Properties predicted by machine learning (not calculations):

At the ML-r2SCAN with HSE06's shift level, amorphous W$_{24}$B$_{1.5}$O$_{74.4}$ (remark: a learned potential made the glass; this method failed a lab check) shows an estimated E$_{Tauc}$ of 3.93 eV.